## amorphous SiO2/HfO2 with an oxide layer of 75% Sr and 25% Zr
ML-r²SCAN results
remark: a learned potential made the glass; this method failed a lab check; the HfO2 is largely crystalline
change in threshold voltage: -0.946 V

## amorphous SiO2/HfO2 with an oxide layer of 50% Ra and 50% Zr
ML-r²SCAN results
remark: a learned potential made the glass; this method failed a lab check; the HfO2 is largely crystalline
change in threshold voltage: -0.739 V

## a-SiO₂/(Tl,Y)Ox/a-HfO₂ (Tl:Y = 75:25 in the interlayer)
ML-r²SCAN results
remark: a learned potential made the glass; this method failed a lab check; the HfO2 is largely crystalline
change in threshold voltage: -1.024 V

## a-SiO₂/(Ag,Sc)Ox/a-HfO₂ (Ag:Sc = 75:25 in the interlayer)
ML-r²SCAN results
remark: a learned potential made the glass; this method failed a lab check; the HfO2 is largely crystalline
change in threshold voltage: -0.853 V

## a-SiO₂/a-HfO₂ heterostructure with a ternary oxide interlayer of 50 cation% Mg and 50 cation% Sc at a cation sheet density of 3.6×10¹⁴ cm⁻²
ML-r²SCAN results
remark: a learned potential made the glass; this method failed a lab check; the HfO2 is largely crystalline
change in threshold voltage: -0.256 V

## a-SiO₂/(Tb,Na)Ox/a-HfO₂ (Tb:Na = 50:50 in the interlayer)
ML-r²SCAN results
remark: a learned potential made the glass; this method failed a lab check; the HfO2 is largely crystalline
change in threshold voltage: -1.086 V

## a-SiO₂/(Al,V)Ox/a-HfO₂ (Al:V = 50:50 in the interlayer)
ML-r²SCAN results
remark: a learned potential made the glass; this method failed a lab check; the HfO2 is largely crystalline
change in threshold voltage: 0.029 V

## a-SiO₂/(Ti,Mg)Ox/a-HfO₂ (Ti:Mg = 75:25 in the interlayer)
ML-r²SCAN results
remark: a learned potential made the glass; this method failed a lab check; the HfO2 is largely crystalline
change in threshold voltage: -0.132 V

## a-SiO₂/(Yb,Dy)Ox/a-HfO₂ (Yb:Dy = 75:25 in the interlayer)
ML-r²SCAN results
remark: a learned potential made the glass; this method failed a lab check; the HfO2 is largely crystalline
change in threshold voltage: -0.300 V

## amorphous SiO2/HfO2 with an oxide layer of 75% In and 25% B
ML-r²SCAN results
remark: a learned potential made the glass; this method failed a lab check; the HfO2 is largely crystalline
change in threshold voltage: -0.133 V

## amorphous SiO2/HfO2 with an oxide layer of 75% Ba and 25% La
ML-r²SCAN results
remark: a learned potential made the glass; this method failed a lab check; the HfO2 is largely crystalline
change in threshold voltage: -1.213 V

## a-SiO₂/(Sn,La)Ox/a-HfO₂ (Sn:La = 75:25 in the interlayer)
ML-r²SCAN results
remark: a learned potential made the glass; this method failed a lab check; the HfO2 is largely crystalline
change in threshold voltage: -0.196 V

## amorphous SiO2/HfO2 with an oxide layer of 75% Mg and 25% Yb
ML-r²SCAN results
remark: a learned potential made the glass; this method failed a lab check; the HfO2 is largely crystalline
change in threshold voltage: -0.333 V

## a-SiO₂/(Pb,P)Ox/a-HfO₂ (Pb:P = 75:25 in the interlayer)
ML-r²SCAN results
remark: a learned potential made the glass; this method failed a lab check; the HfO2 is largely crystalline
change in threshold voltage: -0.856 V

## a-SiO₂/(Tl,Tb)Ox/a-HfO₂ (Tl:Tb = 75:25 in the interlayer)
ML-r²SCAN results
remark: a learned potential made the glass; this method failed a lab check; the HfO2 is largely crystalline
change in threshold voltage: -1.000 V

## amorphous SiO2/HfO2 with an oxide layer of 75% Nb and 25% U
ML-r²SCAN results
remark: a learned potential made the glass; this method failed a lab check; the HfO2 is largely crystalline
change in threshold voltage: -0.259 V